ML-r2SCAN with HSE06's shift predicts that glassy niobium tantalum phosphorus oxide (Ta/(Nb+Ta+P) = 0.37, P/(Nb+Ta+P) = 0.09) (remark: a learned potential made the glass; this method failed a lab check) has an estimated Tauc gap of 4.27 eV.
ML-r2SCAN with HSE06's shift gives glassy In–As–Sb–Se (14 at.% In, 3 at.% As, 10 at.% Sb and 73 at.% Se) (remark: a learned potential made the glass; this method failed a lab check) an estimated Tauc gap of 1.26 eV.
ML-r2SCAN with HSE06's shift predicts that glassy TiInGeLaOx (Ti:In:Ge:La = 30:27:24:19) (remark: a learned potential made the glass; this method failed a lab check) has an estimated Tauc gap of 4.27 eV.
ML-r2SCAN with HSE06's shift predicts that amorphous Na41Sb40W19 oxide (remark: a learned potential made the glass; this method failed a lab check) has an estimated Tauc gap of 3.96 eV.